Machine-learning estimates, not calculations

| Compound | Functional | Work of separation [J/m²] |
|---|---|---|
| trigonal MgBr₂(0001)/orthorhombic SrIn₂O₄(101) interface | ML-r²SCAN+rVV10 | 0.22 |
| rhombohedral Y₂C(101̄4)/rhombohedral Bi(011̄2) interface | ML-r²SCAN+rVV10 | 1.52 |